Properties predicted by machine learning for possibly hypothetical materials:

At the ML-DFT (r2SCAN) level, the (101̄) Hf₃Ta₂InGaIr surface (space group P2₁/m) shows a surface energy of 1.9 J/m2.

At the ML-HSE06 with spin–orbit coupling level, In0.125Al0.25Ga0.625P0.125Sb0.875/Hg0.3125Zn0.125Cd0.375Mg0.1875Se on GaAs0.3125Sb0.6875(001) (remark: this method failed a lab check) shows an electron barrier from the first layer into the second of -1.0 eV.